Values estimated by a neural network for real and hypothetical materials.

We ran ML-r2SCAN with HSE06 band edges on cobalt incorporated on the magnesium sublattice in tetragonal MgSiP2 (I-42d, #122) (growth conditions most conducive to defect formation) (remark: further charges may be stable) and found that its defect formation energy at mid-gap is 1.57 eV. We ran ML-r2SCAN+rVV10 with HSE06 band edges on the tetragonal Sr3SiO5 (101)/rhombohedral B6P (10-11) heterointerface and found that its valence band offset (Sr3SiO5 relative to B6P) is -1.39 eV. When a germanium-on-cadmium antisite defect in tetragonal Ag2CdGeS4 (I-4, #82) (growth conditions most conducive to defect formation) is calculated with ML-r2SCAN with HSE06 band edges (remark: further charges may be stable), the defect formation energy at mid-gap is 0.86 eV. We ran ML-r2SCAN on (Ce,Ta)O_x-inserted amorphous SiO2/HfO2 (inserted cations: 50% Ce, 50% Ta) (remark: a learned potential made the glass; this method failed a lab check; the HfO2 is largely crystalline) and found that its threshold voltage shift is -0.438 V.